Nb2BS2 (R-3m) was studied in ML-HSE06 hybrid DFT, where its estimated bandgap equals 0.00 eV.
Within ML-DD-r²SCANH, LaHfSbO6 (P2_1/c) is found to have an estimated bandgap of 6.47 eV.
Gd15AcGa16O48 (Aem2) was studied in ML-HSE06 hybrid DFT, where its estimated bandgap equals 5.44 eV.
MgCa3As2Se2 (P4/nmm) was studied in ML-GW (G0W0@HSE06), where its estimated bandgap equals 1.14 eV.
Within ML-HSE06 hybrid DFT, Ra2Sr6Cu5Co3O24 (P2) is found to have an estimated bandgap of 0.00 eV.
Na3AgU2S6 (P6_3) was studied in ML-HSE06 hybrid DFT, where its estimated bandgap equals 2.05 eV.
KMgPO4 (P2_1/c) was studied in ML-HSE06 hybrid DFT, where its estimated bandgap equals 6.51 eV.
Within ML-HSE06 hybrid DFT, YAg(SO4)2 (P2_1/m) is found to have an estimated bandgap of 5.49 eV.
Mg8Sn7PbSe24 (P-1) was studied in ML-HSE06 hybrid DFT, where its estimated bandgap equals 1.05 eV.
BaRe2O8 (P-3m1) was studied in ML-HSE06 hybrid DFT, where its estimated bandgap equals 5.63 eV.
Within ML-HSE06 hybrid DFT, Mn2Al4Si5O18 (Cccm) is found to have an estimated bandgap of 5.19 eV.
Within ML-HSE06 hybrid DFT, Ta5Ba4Se (Cmcm) is found to have an estimated bandgap of 0.00 eV.